Surrogate-model predictions for possibly hypothetical materials

ML-DFT (r2SCAN) gives Mg$_{3}$WB$_{7}$ (space group No. 63) an estimated band gap with SOC of 0.01 eV.
ML-hybrid DFT (HSE06) predicts that C$_{4}$H$_{8}$Cl$_{3}$AlO (space group No. 11) has an estimated band gap with SOC of 7.10 eV.